{"formula": "Au2O(SeO3)2", "sg": "Pcca", "case": "(100) surface", "xc": "ML-r2SCAN+rVV10", "ionization potential [eV]": 6.73}
{"formula": "(202̄1) Al2 Cd1 Pd3 surface", "sg": "P6₃/mmc, #194", "xc": "ML-RPBE", "adsorption energy of OOH by RPBE [eV]": 2.67}
{"formula": "Ge1 Te2 Tl1", "sg": "I4/mcm, #140", "xc": "ML-r2SCAN+rVV10", "plasma frequency [eV]": 3.17}
{"formula": "Co3 Hf6 Mn1 Rh1 Si2", "sg": "Pmmm, #47", "case": "paired Hf-on-Mn and Mn-on-Hf antisites, charge: 0", "xc": "ML-DFT-r2SCAN", "energy to exchange two nearby atoms [eV]": 2.12}